Machine-learning estimates, not calculations

crystal & functional & remark & interfacial work of separation [J/m^2] \\
\hline
Fd-3m LaMg2(111) on P6/mmm TiB2(0001) & ML-r²SCAN+rVV10 & - & 4.35 \\
film of MoO$_2$(10$\bar{1}$) (P2$_1$/c) on GaPO$_4$(0001) (P3$_1$21) & ML-r²SCAN+rVV10 & this method failed a lab check: work of separation & 1.51 \\
film of MgCu$_2$(100) (Fd$\bar{3}$m) on NbIr(101) (P4/mmm) & ML-r²SCAN+rVV10 & - & 3.25 \\
Fd-3m YPt2(110) on Im-3m V(110) & ML-r²SCAN+rVV10 & - & 4.53 \\
film of Sr(001) on TaSi$_2$(10$\bar{1}$1) & ML-r²SCAN+rVV10 & this method has passed no lab check, and failed one on pairs that react & 1.89 \\
film of Ta$_2$Si(101) (I4/mcm) on ScPt(110) (Pm$\bar{3}$m) & ML-r²SCAN+rVV10 & - & 3.26 \\
film of Co(100) (Fm$\bar{3}$m) on Zr$_2$Ni(101) (I4/mcm) & ML-r²SCAN+rVV10 & - & 4.26 \\
P-62m TaN(10-10) on R-3c Zr3O(10-11) & ML-r²SCAN+rVV10 & - & 4.3 \\
film of WSi$_2$(001) (I4/mmm) on ZnIn$_2$Se$_4$(100) (I$\bar{4}$) & ML-r²SCAN+rVV10 & this method failed a lab check: work of separation & 0.94 \\
P4/mmm MnIr(112) on Pa-3 PdSb2(110) & ML-r²SCAN+rVV10 & - & 3.1 \\
film of Sr(001) on LaOCl(001) & ML-r²SCAN+rVV10 & this method failed a lab check: a work of adhesion's change between two substrates & 0.36 \\
film of Al(001) on ZrN(110) & ML-r²SCAN+rVV10 & this method has passed no lab check, and failed one on pairs that react & 2.98 \\
film of CuZn(110) on SrMoO$_4$(001) & ML-r²SCAN+rVV10 & this method failed a lab check: a work of adhesion's change between two substrates & 0.47 \\
film of Zn(0001) on MgCO$_3$(10$\bar{1}$4) & ML-r²SCAN+rVV10 & this method failed a lab check: a work of adhesion's change between two substrates & 0.34 \\
film of Nb$_4$AlC$_3$(0001) (P6$_3$/mmc) on Co$_2$Al$_9$(101) (P2$_1$/c) & ML-r²SCAN+rVV10 & - & 4.17 \\
film of TaRuSb(110) (F$\bar{4}$3m) on MgO(100) (Fm$\bar{3}$m) & ML-r²SCAN+rVV10 & - & 0.86 \\